Ni2Rh in Fd-3m
functional: ML-r2SCAN
shear modulus: 115 GPa

hexagonal ZrPd3B2 in No. 191
functional: ML-r2SCAN
shear modulus: 89 GPa

rhombohedral Al7Ga7NiRu in No. 146
functional: ML-r2SCAN
shear modulus: 43.6 GPa

cubic K2W3S4 in No. 221
functional: ML-r2SCAN
shear modulus: 16.6 GPa

tetragonal Cs2V5O13 in No. 107
functional: ML-r2SCAN+U
shear modulus: 17.0 GPa

monoclinic Rb3PaNiSe5S2 in No. 11
functional: ML-r2SCAN+rVV10
shear modulus: 11.4 GPa

orthorhombic InCu4Ru2F18 in No. 51
functional: ML-r2SCAN
shear modulus: 26.1 GPa

orthorhombic Sr2La4MgAg5 in No. 71
functional: ML-r2SCAN
shear modulus: 13.9 GPa

monoclinic Cs2AgVOS3 in No. 9
functional: ML-r2SCAN+rVV10
shear modulus: 8.7 GPa

monoclinic Li4TiTcO6 in No. 5
functional: ML-r2SCAN
shear modulus: 74 GPa

Sc3Ga9Ni11Ir in P4/mmm
functional: ML-r2SCAN
shear modulus: 52 GPa

BaLi7GaCu3Sb5 in P212121
functional: ML-r2SCAN+rVV10
shear modulus: 32.8 GPa